Estimates from a network trained on simulations for materials that may not exist (not simulated directly):

NpNa₃S₄ [P2/c] was studied in ML-DFT-r2SCAN, where its electron effective mass equals 8.4 m0.
Within ML-r²SCAN+rVV10, GaCsS₂ [C2/c] is found to have an electron effective mass of 0.46 m0.
NiNaP₃O₉ [R3] was studied in ML-r²SCAN+U, where its electron effective mass equals 32 m0.
Cr₇V₃P₇O₃₂ [P2₁/m] was studied in ML-r²SCAN+U, where its electron effective mass equals 16.2 m0.
Within ML-DFT-HSE06, KYP4O12 [C2/c] is found to have an electron effective mass of 0.53 m0.
Within ML-DFT-r2SCAN, Be₂YF₆ [C2/m] is found to have an electron effective mass of 1.44 m0.
Within ML-DFT-r2SCAN, GaAcN₂ [P4mm] is found to have an electron effective mass of 0.273 m0.
Al2VBiO6 [P-1] was studied in ML-r²SCAN+U, where its electron effective mass equals 4.8 m0.
ZrBaSiO₅ [C2/c] was studied in ML-DFT-r2SCAN, where its electron effective mass equals 1.25 m0.
Ti₂PbCaO₆ [Pmc2₁] was studied in ML-DFT-r2SCAN, where its electron effective mass equals 1.50 m0.
Within ML-DFT-r2SCAN, Tm₂CaS₄ [Pnma] is found to have an electron effective mass of 0.52 m0.
Be₃BaGe₇P₁₆ [P4₂/mmc] was studied in ML-r²SCAN+rVV10, where its electron effective mass equals 0.46 m0.
Within ML-DFT-r2SCAN, BeMgGeSiN₄ [Pc] is found to have an electron effective mass of 0.36 m0.
CdMg₂Cl₆·12H₂O [R3̄] was studied in ML-r²SCAN+rVV10, where its electron effective mass equals 0.54 m0.
Rb₄Na₄SiSn₄Bi₃ [P2₁] was studied in ML-r²SCAN+rVV10, where its electron effective mass equals 0.55 m0.
MnMg₂Rb₆H₇I₅ [P1̄] was studied in ML-DFT-r2SCAN, where its electron effective mass equals 1.52 m0.
Within ML-r²SCAN+rVV10, AlRbSiS₄ [P2₁/c] is found to have an electron effective mass of 1.06 m0.
Within ML-r²SCAN, without spin-orbit coupling, over all directions, Sr₂NiP₂O₈ [R3̄m] is found to have an electron effective mass of 13.9 m0.
Within ML-DFT-r2SCAN, K2Ta2BeGeO8 [P21/c] is found to have an electron effective mass of 1.68 m0.
GeSb₂Se₇ [P1̄] was studied in ML-r²SCAN+rVV10, where its electron effective mass equals 0.67 m0.
Within ML-r²SCAN+rVV10, Hg₃Cs₂Si₂S₈ [P1̄] is found to have an electron effective mass of 0.45 m0.
Within ML-r²SCAN+rVV10, ZrAgRbS₃ [Cmcm] is found to have an electron effective mass of 0.88 m0.
VOBr3 [P42/mnm] was studied in ML-r²SCAN+rVV10, where its electron effective mass equals 6.2 m0.
Si3SbP2S20 [I41/amd] was studied in ML-r²SCAN+rVV10, where its electron effective mass equals 4.8 m0.
Co₃Ca₂O₈ [P1̄] was studied in ML-r²SCAN+U, where its electron effective mass equals 12.8 m0.
Within ML-HSE06 with spin-orbit coupling where it matters, over all directions, C₄H₁₀N₂S [P2₁/c] is found to have an electron effective mass of 2.9 m0.
Within ML-r²SCAN+rVV10, Hf2MgZrCd2F18 [P-31c] is found to have an electron effective mass of 0.75 m0.
TlRbCl₂ [P4/mmm] was studied in ML-r²SCAN+rVV10, where its electron effective mass equals 0.40 m0.
Within ML-DFT-r2SCAN, CrHgTeO₆ [C2] is found to have an electron effective mass of 11.2 m0.
Within ML-DFT-r2SCAN, Ag₂Cd₃V₄O₁₄ [P2₁] is found to have an electron effective mass of 6.3 m0.
Within ML-r²SCAN+U, Ni₁₅CuSb₂As₃O₃₀ [P2₁] is found to have an electron effective mass of 7.7 m0.
Within ML-DFT-r2SCAN, ZrGaLaO₅ [C2/c] is found to have an electron effective mass of 0.65 m0.